Estimated by a model fitted to DFT

Task: estimate the ML-predicted HSE06 result for Ru on interstitial sites in the +2 charge state in monoclinic HfO2.
Answer: migration barrier 3.56 eV

Q: What does estimated HSE06 give for B on Si's site next to interstitial Cr in 3C-SiC (remark: shallow levels aren't counted)?
A: The thermodynamic charge transition level (+3/+2) from the valence band is 0 eV.